## tetragonal GaCuS2 (space group I-42d), Fe_Ga center, in the growth limit that most favours this defect
ML-r2SCAN with HSE06 band edges results
remark: further charges may be stable
formation energy with Fermi level in mid gap: -0.07 eV

## tetragonal Be4ZnTe5 (space group I-4m2), Au_Zn center, in the growth limit that most favours this defect
ML-r2SCAN+rVV10 with HSE06 band edges results
remark: further charges may be stable
formation energy with Fermi level in mid gap: 0.20 eV

## Bi2OTe2 (space group P4/nmm), interstitial Al
an ML model of the study of a defect (r2SCAN+rVV10, against HSE06's band edges) results
remark: further charges may be stable
defect's formation energy in mid-gap, under the growth that favours it: 2.15 eV

## tetragonal Zn3MgTe4 (space group I-42m), Te_i center, in the growth limit that most favours this defect
ML-r2SCAN with HSE06 band edges results
remark: further charges may be stable
formation energy with Fermi level in mid gap: 2.21 eV

## pseudobrookite TiFe2O5, Be_i center, in the growth limit that most favours this defect
ML-r2SCAN with HSE06 band edges results
remark: further charges may be stable
formation energy with Fermi level in mid gap: -0.60 eV

## orthorhombic Hg2AgBS4 (space group Pmn21), P_S center
an ML model of the study of a defect (r2SCAN, against HSE06's band edges) results
remark: further charges may be stable
defect's formation energy in mid-gap, under the growth that favours it: 1.25 eV

## monoclinic Ti3Ca2O8 (space group C2/m), Fe_Ca center, in the growth limit that most favours this defect
ML-r2SCAN with HSE06 band edges results
remark: further charges may be stable
formation energy with Fermi level in mid gap: 0.12 eV

## monoclinic Ti2CeO6 (space group C2/c), O_Ce center, in the growth limit that most favours this defect
ML-r2SCAN with HSE06 band edges results
remark: further charges may be stable
formation energy with Fermi level in mid gap: 5.23 eV